Surrogate-model predictions

According to estimated DFT-HSE06, the Hf-Be pair (Hf_i–Be_i) in orthorhombic hafnium oxide in Pca2_1, #29 has a binding energy of the complex (energy cost of separating the pair) for n-type limit, E_F = E_c of 0.43 eV.
At the ML-DFT-HSE06 level, the Mn-Ga pair (Mn_Al–Ga_Al) in wurtzite aluminum nitride shows a binding energy of the complex (energy cost of separating the pair) for n-type limit, E_F = E_c of -0.04 eV.
According to ML-estimated DFT-HSE06, Nb on La's site next to Zr on La's site in hexagonal La2O3 in P-3m1 has a binding energy of the complex (energy cost of separating the pair) for (Nb_La-Zr_La)^{+3} formed from Nb_La^{+2} + Zr_La^{+1} of 0.28 eV.
According to surrogate DFT-HSE06, Zr on Ga's site next to interstitial Be in wurtzite GaN in P63mc has a binding energy of the complex (energy cost of separating the pair) for p-type limit, E_F = E_v of -0.85 eV.
At the surrogate DFT-HSE06 level, the Ga-Cu pair (Ga_W–Cu_W) in 2H-tungsten disulfide shows a binding energy of the complex (energy cost of separating the pair) for (Cu_W-Ga_W)^{-2} formed from Cu_W^{-1} + Ga_W^{-1} of 0.15 eV.
At the ML-estimated DFT-HSE06 level, the Li-Ga pair (Li_In–Ga_P) in zinc-blende indium phosphide in F-43m, #216 shows a binding energy of the complex (energy cost of separating the pair) for E_F = E_v + E_g/2 of 1.45 eV.
At the ML-predicted DFT-HSE06 level, the Sc-Nb pair (Sc_Ti–Nb_Ti) in anatase (titanium dioxide) shows a binding energy of the complex (energy cost of separating the pair) for neutral defects of 2.91 eV.
At the estimated DFT-HSE06 level, Al on C's site next to F on C's site in 4H-SiC in P63mc shows a binding energy of the complex (energy cost of separating the pair) for p-type limit, E_F = E_v of -0.19 eV.
According to ML-estimated DFT-HSE06, the O-Li pair (O_i–Li_Al) in alpha-alumina has a binding energy of the complex (energy cost of separating the pair) for E_F = E_v + E_g/2 of 0.63 eV.
At the estimated DFT-HSE06 level, interstitial Mn next to interstitial O in diamond-cubic Ge in Fd-3m shows a binding energy of the complex (energy cost of separating the pair) for (Mn_i-O_i)^{+1} formed from Mn_i^{+1} + O_i^{0} of 0.68 eV.
According to ML-DFT-HSE06, interstitial vanadium neighboring a missing N atom in β-silicon nitride has a binding energy of the complex (energy cost of separating the pair) for (V_N-vanadium_i)^{-3} formed from V_N^{-2} + vanadium_i^{-1} of 2.9 eV.
At the estimated DFT-HSE06 level, the Cr-C pair (Cr_i–C_Ga) in zinc-blende gallium arsenide shows a binding energy of the complex (energy cost of separating the pair) for (C_Ga-Cr_i)^{-1} formed from C_Ga^{-1} + Cr_i^{0} of 1.26 eV.
According to estimated DFT-HSE06, the O-Na pair (O_i–Na_Si) in alpha-quartz silica has a binding energy of the complex (energy cost of separating the pair) for p-type limit, E_F = E_v of 2.47 eV.
According to ML-predicted DFT-HSE06, the Zn-C pair (Zn_i–C_O) in wurtzite zinc oxide has a binding energy of the complex (energy cost of separating the pair) for E_F = E_v + E_g/2 of 1.26 eV.
At the ML-DFT-HSE06 level, the Lu-As pair (Lu_Sn–As_O) in tetragonal rutile tin dioxide shows a binding energy of the complex (energy cost of separating the pair) for neutral defects of 1.8 eV.
At the ML-predicted DFT-HSE06 level, Hf on Ga's site next to interstitial Fe in β-Ga2O3 in C2/m shows a binding energy of the complex (energy cost of separating the pair) for neutral defects of 0.1 eV.
According to ML-estimated DFT-HSE06, La on Zn's site next to interstitial Cl in zinc-blende ZnS in F-43m has a binding energy of the complex (energy cost of separating the pair) for neutral defects of 3.04 eV.
At the ML-DFT-HSE06 level, the Mn-B pair (Mn_i–B_Ca) in cubic calcium fluoride in Fm-3m, #225 shows a binding energy of the complex (energy cost of separating the pair) for (B_Ca-Mn_i)^{+5} formed from B_Ca^{+1} + Mn_i^{+4} of 0.13 eV.
According to ML-DFT-HSE06, Mn on Zr's site next to Sc on Hf's site in HfZrO4 in Pc (an ordered alloy) has a binding energy of the complex (energy cost of separating the pair) for (Mn_Zr-Sc_Hf)^{-3} formed from Mn_Zr^{-2} + Sc_Hf^{-1} of -0.23 eV.
According to ML-DFT-HSE06, the Sc-In pair (Sc_Si–In_Si) in silicon-I has a binding energy of the complex (energy cost of separating the pair) for (In_Si-Sc_Si)^{-1} formed from In_Si^{-1} + Sc_Si^{0} of 0.58 eV.
At the ML-DFT-HSE06 level, the vacancy-Y pair (V_Sr–Y_Sr) in tetragonal strontium titanate in I4/mcm, #140 shows a binding energy of the complex (energy cost of separating the pair) for (Y_Sr-V_Sr)^{-1} formed from Y_Sr^{+1} + V_Sr^{-2} of -0.11 eV.
At the ML-estimated DFT-HSE06 level, F on O's site next to Zr on Cu's site in Cu2O in Pn-3m shows a binding energy of the complex (energy cost of separating the pair) for E_F = E_v + E_g/2 of 1.03 eV.
At the surrogate DFT-HSE06 level, the Re-Al pair (Re_Ga–Al_Ga) in monoclinic IGZO in P2/m, #10 (long-range-ordered alloy) shows a binding energy of the complex (energy cost of separating the pair) for neutral defects of 0.04 eV.
According to ML-estimated DFT-HSE06, the H-Cd pair (H_i–Cd_Al) in rhombohedral perovskite lanthanum aluminate has a binding energy of the complex (energy cost of separating the pair) for (Cd_Al-H_i)^{+2} formed from Cd_Al^{+1} + H_i^{+1} of 0.15 eV.